Surrogate-model predictions

tetragonal pentamolybdenum trisilicide (100)/tetragonal copper dialuminide (101) by surrogate r²SCAN+rVV10 => W_sep 3.82 J/m²
sodalite-type tetracalcium trialuminate (100)/rhombohedral AgScO2 (01-12) by surrogate r²SCAN+rVV10 => W_sep 1.18 J/m²
hexagonal aluminum diboride (10-11)/NaCl-type indium monotelluride (111) by surrogate r²SCAN+rVV10 => W_sep 0.97 J/m²
orthorhombic barium iodide (100)/rhombohedral RbLaO2 (10-14) by surrogate r²SCAN+rVV10 => W_sep 0.31 J/m²
rhombohedral potassium lutetium sulfide (0001)/monoclinic arsenic telluride (100) by surrogate r²SCAN+rVV10 => W_sep 0.29 J/m²
Fm-3m Ir(111) on P21/c Mg3P2O8(011) by surrogate r²SCAN+rVV10 (remark: this method failed a lab check: work of separation) => W_sep 0.66 J/m²
tetragonal lithium hydroxide (001)/orthorhombic Rb2Se3 (010) by surrogate r²SCAN+rVV10 => W_sep 0.33 J/m²